ML estimates for possibly hypothetical materials (not calculations):

## crystalline IrW on amorphous ZrO2
ML-r2SCAN results
remark: a learned potential made the glass; this method failed a lab check
EWF: 4.37 eV

## crystalline MoZrC2/amorphous HfO2, with 2 interfacial O atoms per nm²
ML-r2SCAN results
remark: a learned potential made the glass; this method failed a lab check
EWF: 3.88 eV

## Au3Zn/amorphous Al2O3
ML-r2SCAN results
remark: a learned potential made the glass; this method failed a lab check
EWF: 4.48 eV

## crystalline VN/amorphous HfSiO4
ML-r2SCAN results
remark: a learned potential made the glass; this method failed a lab check
EWF: 4.34 eV

## crystalline ZrTaN2/amorphous Al2O3, with 2 interfacial O atoms per nm²
ML-r2SCAN results
remark: a learned potential made the glass; this method failed a lab check
EWF: 5.06 eV

## crystalline Rh3ZrN4/amorphous HfO2
ML-r2SCAN results
remark: a learned potential made the glass; this method failed a lab check
EWF: 4.18 eV

## Mg3Pb/amorphous SiO2
ML-r2SCAN results
remark: a learned potential made the glass; this method failed a lab check
EWF: 3.50 eV

## crystalline Re3Pb/amorphous Al2O3, with 2 interfacial O atoms per nm²
ML-r2SCAN results
remark: a learned potential made the glass; this method failed a lab check
EWF: 4.70 eV